Surrogate-model predictions

With ML-estimated HSE06 hybrid DFT, we obtain for an interstitial hydrogen atom next to tellurium at a substitutional site (H_i–Te_Ge) in diamond-cubic germanium (space group Fd-3m) an association energy (energy released on pairing) for Te_Ge^{2+} + H_i^{-} → (Te_Ge–H_i)^{+} of 1.3 eV.
Calculations on Ni on Mg's site next to a vacancy of Mg in MgO (space group Fm-3m) with estimated HSE06 hybrid DFT (remark: shallow levels aren't counted) yield a transition level ε(2-/-) measured from the VBM of 2.24 eV.
Calculations on sodium at the hafnium position next to iron at the zirconium position (Na_Hf–Fe_Zr) in ordered Hf0.5Zr0.5O2 (space group Pc) (an ordered alloy) with ML-HSE06 hybrid DFT yield an association energy (energy released on pairing) for neutral defects of 0.75 eV.
With surrogate HSE06 hybrid DFT, we obtain for carbon at the oxygen position next to barium at the zirconium position (C_O–Ba_Zr) in monoclinic zirconium dioxide (space group P2_1/c) an association energy (energy released on pairing) for Ba_Zr^{2-} + C_O^{2-} → (Ba_Zr–C_O)^{4-} of -1.47 eV.
Calculations on lutetium at the carbon position next to boron at the carbon position (Lu_C–B_C) in 4H-silicon carbide with ML-HSE06 hybrid DFT yield an association energy (energy released on pairing) for p-type limit, EF = Ev of 1.14 eV.
Calculations on tantalum at the gallium position next to oxygen at the nitrogen position (Ta_Ga–O_N) in alpha-gallium(III) nitride with ML-HSE06 hybrid DFT yield an association energy (energy released on pairing) for neutral defects of 0.28 eV.
Calculations on Se migration by the interstitial mechanism in Y2O3 (space group Ia-3) (bixbyite, charge 0) with surrogate HSE06 hybrid DFT yield a migration barrier of 1.08 eV.
Calculations on a copper vacancy next to aluminum at the copper position (V_Cu–Al_Cu) in copper(I) oxide (space group Pn-3m) with estimated HSE06 hybrid DFT yield an association energy (energy released on pairing) for p-type limit, EF = Ev of 1.28 eV.
With ML-estimated HSE06 hybrid DFT, we obtain for W on Hf's site next to interstitial Cu in monoclinic HfO2 (space group P21/c) an association energy (energy released on pairing) for neutral defects of 0.96 eV.
Calculations on Fe on Al's site next to La on Al's site in wurtzite AlN (space group P63mc) with surrogate HSE06 hybrid DFT yield an association energy (energy released on pairing) for Fe_Al^{+} + La_Al^{+} → (Fe_Al–La_Al)^{2+} of 0.14 eV.
Calculations on tin at the aluminum position next to fluorine at the oxygen position (Sn_Al–F_O) in α-aluminum oxide with ML-predicted HSE06 hybrid DFT yield an association energy (energy released on pairing) for n-type limit, EF = Ec of 2.16 eV.
Calculations on sulfur at the oxygen position next to carbon at the oxygen position (S_O–C_O) in bixbyite indium(III) oxide with surrogate HSE06 hybrid DFT yield an association energy (energy released on pairing) for C_O^{4+} + S_O^{0} → (C_O–S_O)^{4+} of 0.36 eV.
With surrogate HSE06 hybrid DFT, we obtain for diffusion of phosphorus-site fluorine via phosphorus vacancies in zinc-blende gallium(III) phosphide (space group F-43m) (1- charge state) a migration barrier of 2.64 eV.
With surrogate HSE06 hybrid DFT, we obtain for Pd on Si's site next to interstitial Mn in diamond cubic Si (space group Fd-3m) an association energy (energy released on pairing) for Pd_Si^{0} + Mn_i^{2+} → (Pd_Si–Mn_i)^{2+} of 0.93 eV.
With estimated r2SCAN meta-GGA, we obtain for vanadium migration by the interstitial mechanism in ZnS (space group F-43m) (zinc-blende, charge +2) a migration barrier of 1.26 eV.
With ML-HSE06 hybrid DFT, we obtain for silicon at the arsenic position next to iron at the gallium position (Si_As–Fe_Ga) in zinc-blende gallium(III) arsenide an association energy (energy released on pairing) for Fe_Ga^{-} + Si_As^{-} → (Fe_Ga–Si_As)^{2-} of -0.49 eV.
Calculations on Ca on Mo's site next to interstitial F in 2H-MoS2 (space group P63/mmc) with surrogate HSE06 hybrid DFT yield an association energy (energy released on pairing) for Ca_Mo^{0} + F_i^{-} + h⁺ → (Ca_Mo–F_i)^{0} of 1.19 eV.
Calculations on a vacancy of O next to interstitial C in alpha-quartz SiO2 (space group P3221) with ML-estimated HSE06 hybrid DFT (remark: shallow levels aren't counted) yield a transition level ε(2-/-) measured from the VBM of 6.8 eV.
With estimated HSE06 hybrid DFT, we obtain for Sr on B's site next to interstitial H in BN (space group F-43m) an association energy (energy released on pairing) for Sr_B^{+} + H_i^{+} → (Sr_B–H_i)^{2+} of 1.09 eV.
Calculations on diffusion of nitrogen-site carbon via nitrogen vacancies in β-silicon nitride (space group P6_3/m) (2+ charge state) with surrogate HSE06 hybrid DFT yield a migration barrier of 4.18 eV.
With surrogate HSE06 hybrid DFT, we obtain for an interstitial chromium atom next to gallium at a substitutional site (Cr_i–Ga_C) in diamond (carbon) an association energy (energy released on pairing) for Ga_C^{-} + Cr_i^{0} → (Ga_C–Cr_i)^{-} of 1.17 eV.
With ML-predicted HSE06 hybrid DFT, we obtain for an oxygen self-interstitial next to an interstitial iron atom (O_i–Fe_i) in IGZO (space group P2/m) (an ordered alloy) an association energy (energy released on pairing) for Fe_i^{+} + O_i^{2-} → (Fe_i–O_i)^{-} of 1.43 eV.
With ML-estimated HSE06 hybrid DFT, we obtain for diffusion of oxygen-site chlorine via oxygen vacancies in hexagonal lanthana (space group P-3m1) (3+ charge state) a migration barrier of 0.8 eV.
Calculations on diffusion of oxygen-site arsenic via oxygen vacancies in rhombohedral lithium tantalate (space group R3c) (1+ charge state) with ML-estimated r2SCAN meta-GGA yield a migration barrier of 2.55 eV.